Approximate values from a learned model for known or invented materials:

formula, symmetry, functional, bulk-to-shear modulus ratio
Mn2In6Ni6Au, P-3m1, ML-DFT-r2SCAN, 2.8
Sr3CuIrO6, C2/c, ML-DFT-r2SCAN, 2.1
TiO(SO3), Immm, ML-r2SCAN+U, 1.7
Rb3GeF7, P4/mbm, ML-DFT-r2SCAN, 2.2